Estimated by a model fitted to DFT

ZnCN2(110) on a KAuO2(011) substrate by surrogate r²SCAN+rVV10 -> ideal work of separation 0.52 J/m2
SrGeTeO6(0001) on a BaAu2O4(110) substrate by surrogate r²SCAN+rVV10 -> ideal work of separation 1.03 J/m2